formula	space group	method	work function [eV]
(110) Mn$_{3}$CuAl$_{4}$ surface	Pmmm	ML-DFT-r2SCAN	4.38
(111) PdCo surface	Pm$\bar{3}$m	ML-DFT-r2SCAN	4.69